Estimates from a network trained on simulations for possibly hypothetical materials (not first-principles results):

Formula & Space group & System & Functional & Remark & Result \\
\hline
orthorhombic Hf$_3$AlN(001)/cubic FeS$_2$(100) interface & - & - & ML-r2SCAN+rVV10 with HSE06 band edges & this method failed a lab check & electron barrier 0.4 eV \\
CrCu$_5$O$_4$ & No. 166 & - & ML-r²SCAN & - & formation energy -0.9 eV per atom \\
a-SnO$_2$–MgO–ZnO (82 mol% SnO$_2$, 12 mol% MgO, 6 mol% ZnO) & - & - & ML-r2SCAN with HSE06's shift & a learned potential made the glass; this method failed a lab check & estimated Tauc gap 2.3 eV \\
CaPb$_3$/4H-SiC(000$\bar{1}$) interface & - & - & ML-r2SCAN with HSE06 band edges & this method failed a lab check & electron barrier 2.5 eV \\
Ta$_2$V$_2$LaSr$_3$O$_{12}$ & No. 1 & - & ML-r2SCAN+U & - & hole mass 5 m_e \\
bilayer of ReLi$_2$Cl$_6$ & - & - & ML-r2SCAN+rVV10 & this method failed a lab check & work of separation 0.22 J/m² \\
amorphous SiO$_2$–HfO$_2$ dielectric stack incorporating an interlayer of scandium oxide & - & - & ML-r²SCAN & a learned potential made the glass; this method failed a lab check; the HfO2 is largely crystalline & threshold shift -0.12 V \\
GaAsO$_4$ & No. 65 & - & ML-HSE & - & electronic permittivity 3.9 \\
a-Sn$_8$Se$_{48}$S$_{44}$ (at.%) & - & - & ML-r2SCAN with HSE06's shift & a learned potential made the glass; this method failed a lab check & estimated Tauc gap 1.6 eV \\
hexagonal Hf$_5$Ge$_3$(10$\bar{1}$0)/cubic Ag$_3$PO$_4$(100) interface & - & - & ML-r2SCAN+rVV10 with HSE06 band edges & this method failed a lab check & electron barrier 0.1 eV \\
Ir & Fm-3m & dilute As solute & ML-r²SCAN & - & heat of solution from its element 1.6 eV \\
FeTi$_3$Mg$_2$Cs$_{12}$O$_{24}$ & No. 12 & - & ML-r²SCAN & - & electron effective mass 14 electron masses \\
(100) GaYRa$_2$O$_5$ surface & No. 14 & - & ML-r²SCAN & - & ionization energy 4.6 eV \\
In0.125Ga0.875Sb/In0.5Al0.5As0.625Sb0.375 on In0.875Ga0.125As(001) & - & - & ML-HSE06+SOC & this method failed a lab check & electron barrier from the first layer into the second -0.1 eV \\
Bi$_{10}$O$_{24}$Se$_3$ & No. 5 & - & ML-r²SCAN & - & hole mass 8 m_e \\
(10$\bar{1}$0) AlNi$_3$As$_3$Pb surface & No. 194 & - & ML-r²SCAN & - & work function 4.5 eV \\
RuCrB & No. 12 & - & ML-r²SCAN & - & estimated band gap 0.0 eV \\
IrAlO$_3$ & No. 194 & - & ML-r²SCAN & without LO-TO splitting & highest zone-center phonon 779 cm⁻¹ \\
Rb2V3In2AgO12 & Ia-3d & (110) surface & ML-r²SCAN & - & surface energy 0.8 J/m² \\
Al$_5$Th$_3$Sb$_2$N$_8$ & No. 148 & - & ML-r2SCAN, quasi-harmonic to first order & - & mean linear thermal expansion at 300 K by r2SCAN 5 10⁻⁶/K \\
amorphous Si33Se37Te30 & - & - & ML-r2SCAN+rVV10 & a learned potential made the glass & formation energy -0.2 eV/atom \\
Bi(0001)/arsenene monolayer contact & - & - & ML-r2SCAN+rVV10 with HSE06 band edges & this method failed a lab check & electron barrier 0.5 eV \\
InP–Cd$_{0.9375}$Mg$_{0.0625}$S$_{0.3125}$Se$_{0.6875}$ heterointerface (substrate: In$_{0.5625}$Al$_{0.4375}$As(001)) & - & - & ML-HSE06+SOC & this method failed a lab check & electron barrier from the first layer into the second -0.2 eV \\
a-GeO$_2$-SiO$_2$ (molar ratio 91:9) & - & - & ML-r2SCAN with HSE06's shift & a learned potential made the glass; this method failed a lab check & estimated Tauc gap 5.0 eV \\
a-In$_{17}$Ge$_{33}$Se$_{50}$ (at.%) & - & - & ML-r2SCAN with HSE06's shift & a learned potential made the glass; this method failed a lab check & estimated Tauc gap 0.7 eV \\
Pb(111) on top of scheelite-structured PbWO$_4$(101) & - & - & ML-r2SCAN+rVV10 with HSE06 band edges & - & electron barrier 1.8 eV \\
a-Al$_2$O$_3$–Y$_2$O$_3$–SiO$_2$–TiO$_2$ (50.4 mol% Al$_2$O$_3$, 14.9 mol% Y$_2$O$_3$, 29.8 mol% SiO$_2$, 5 mol% TiO$_2$) & - & - & an ML model of a learned potential & - & density 3.3 g/cm³ \\
Li$_{28}$In$_7$Co$_3$SiSn$_8$Ge$_{14}$ & No. 139 & - & ML-r²SCAN & - & shear modulus 37 GPa \\
UNa$_5$O$_6$ & No. 25 & - & ML-r²SCAN & - & hole mass 4 m_e \\
tetragonal SrAu$_2$O$_4$(100)/orthorhombic PbBr$_2$(001) & - & - & ML-r2SCAN+rVV10 with HSE06 band edges & - & valence offset (film less substrate) 0.0 eV \\
Pt & - & dilute-limit Au incorporation & ML-r²SCAN & - & heat of solution from its element 0.2 eV \\
(131) Y$_6$AsP$_2$Te$_3$ surface & No. 12 & - & ML-r2SCAN+rVV10 & - & work function 3.1 eV \\